# Estimates from a network trained on simulations for real and hypothetical materials (not calculations)

When a (112)-oriented surface of intermetallic OsRh2Ru [I4/mmm] is calculated with ML-RPBE, the RPBE adsorption energy of O is 0.08 eV.